A fitted model's guesses for known or invented materials (not first-principles results):

Calculations on amorphous Ta50Si33La17 oxynitride with 33% N with ML-r2SCAN meta-GGA (remark: a learned potential made the glass) yield a ΔE_form of -2.39 eV/atom.
Calculations on Hg7Ti10Hf12N21 [P3] with ML-r2SCAN meta-GGA yield a compression modulus of 162 GPa.
With ML-HSE06 + SOC, we obtain for the SiGe (Ge fraction 0.125)/Si heterojunction on a (110) Ge substrate (remark: this method failed a lab check) a conduction band discontinuity ΔEc (positive if higher in Si) of -0.06 eV.
Calculations on a cadmium atom occupying a magnesium lattice site (CdMg) in Bi2Mg2Ca [P-3m1] (at the defect's most favorable μ limit) with ML-r²SCAN+rVV10 with HSE06 band edges (remark: further charges may be stable) yield a midgap formation energy of 0.08 eV.
Calculations on GaAs/GaAs0.875P0.125 on GaAs0.875P0.125(110) with ML-HSE06 + SOC (remark: this method failed a lab check) yield a conduction band discontinuity ΔEc (positive if higher in GaAs0.875P0.125) of 0.04 eV.
Calculations on GaZn2ZrMg8 [Cmmm] with ML-r2SCAN meta-GGA yield an E_f of -0.06 eV/atom.
With ML-r²SCAN+rVV10, we obtain for LuBiCl6 [C2] a shear modulus μ of 6.0 GPa.
With ML-r2SCAN meta-GGA, we obtain for VPt/Si(111) an interfacial energy of 0.00 J/m2.
With ML-r²SCAN+rVV10 with HSE06 band edges, we obtain for a P3121 GeO2(10-11)/R-3c Ga2O3(01-12) junction a valence band discontinuity ΔEv (positive if higher in GeO2) of -0.63 eV.
Calculations on a P-3m1 CaMg2Sb2(0001)/I41/amd TiO2(112) junction with ML-r²SCAN+rVV10 with HSE06 band edges yield a valence band discontinuity ΔEv (positive if higher in CaMg2Sb2) of 3.61 eV.
Calculations on the (001) surface of Al4Sc3Se [P4/mmm] with ML-r2SCAN meta-GGA yield a vacuum work function of 4.29 eV.
With ML-RPBE, we obtain for the (130) surface of Ca4GeN2 [Cmcm] a DFT (RPBE) adsorption energy for H* of -0.93 eV.
With ML-HSE06 hybrid DFT, we obtain for Cu on Si's site in SiC [F-43m] (remark: further charges may be stable) a (0/−) CTL above the VBM of 1.07 eV.
Calculations on SnZnMgAg [Pmmm] with ML-r2SCAN meta-GGA yield a compression modulus of 66 GPa.
Calculations on monolayer HfSe2 contacted by Al(100) with ML-r²SCAN+rVV10 with HSE06 band edges (remark: this method failed a lab check) yield a ΦBn of 0.26 eV.
Calculations on W4HoCe3S8 [P-1] with ML-r2SCAN meta-GGA (remark: without LO-TO splitting) yield a top zone-centre optical mode of 364 cm^-1.